The point defect Mn(Ni) in NiTeO4 in P2/c (Δμ at the growth limit of lowest defect ΔHf) was studied in ML-r2SCAN with HSE06 band edges (remark: further charges may be stable), where its formation energy (EF = Eg/2) equals -0.09 eV.

The point defect Ga(i) in GaCa3As3 in Pnma (Δμ at the growth limit of lowest defect ΔHf) was studied in ML-r2SCAN with HSE06 band edges (remark: further charges may be stable), where its formation energy (EF = Eg/2) equals 2.03 eV.

Within ML-r2SCAN with HSE06 band edges, Sb on Ge's site in Zn2GeSiP4 in I-4 (in the growth that favours it most) (remark: further charges may be stable) is found to have a formation energy (EF = Eg/2) of 1.13 eV.

Within ML-r2SCAN with HSE06 band edges, the point defect Pd(Ag) in SnGaAgS4 in I-4 (Δμ at the growth limit of lowest defect ΔHf) (remark: further charges may be stable) is found to have a formation energy (EF = Eg/2) of 1.06 eV.

Within ML-r2SCAN with HSE06 band edges, the point defect Sn(W) in WSnSrS6 in P312 (Δμ at the growth limit of lowest defect ΔHf) (remark: further charges may be stable) is found to have a formation energy (EF = Eg/2) of 1.04 eV.

Within ML-r2SCAN+rVV10 with HSE06 band edges, Ag vacancy in Na2AgP in Cmcm (in the growth that favours it most) (remark: further charges may be stable) is found to have a formation energy (EF = Eg/2) of 0.99 eV.

Within ML-r2SCAN with HSE06 band edges, the point defect P(C) in C18H24CuN6O10 in P-1 (Δμ at the growth limit of lowest defect ΔHf) (remark: further charges may be stable) is found to have a formation energy (EF = Eg/2) of 2.58 eV.

Within an ML model of the study of a defect (r2SCAN, against HSE06's band edges), the point defect Si(Ga) in GaGeO3 in P-31m (remark: further charges may be stable) is found to have a defect formation energy at mid-gap under the most favorable growth conditions of 0.27 eV.

Si on C's site in C4H4I2 in P-1 was studied in an ML model of the study of a defect (r2SCAN+rVV10, against HSE06's band edges) (remark: further charges may be stable), where its defect formation energy at mid-gap under the most favorable growth conditions equals 2.07 eV.

Within ML-r2SCAN with HSE06 band edges, the point defect Ta(Po) in Rb6PoO6 in R-3 (Δμ at the growth limit of lowest defect ΔHf) (remark: further charges may be stable) is found to have a formation energy (EF = Eg/2) of 1.15 eV.

Within ML-r2SCAN with HSE06 band edges, the point defect Ca(Ge) in Ca5GeP2 in P2_1/c (Δμ at the growth limit of lowest defect ΔHf) (remark: further charges may be stable) is found to have a formation energy (EF = Eg/2) of 2.52 eV.

The point defect P(Si) in SiGe3O8 in Immm (Δμ at the growth limit of lowest defect ΔHf) was studied in ML-r2SCAN with HSE06 band edges (remark: further charges may be stable), where its formation energy (EF = Eg/2) equals 0.31 eV.